Machine-learning estimates, not calculations

| crystal | system | theory | remark | result |
|---|---|---|---|---|
| rutile GeO2 | complex of a missing oxygen atom and a lithium interstitial | surrogate HSE06 | shallow levels aren't counted | position of the +3/+1 level above the VBM 2.01 eV |
| zinc-blende InP | Ga_In-V_In complex | ML-HSE06 | shallow levels aren't counted | thermodynamic charge transition level (-1/-2) from the valence band 0.69 eV |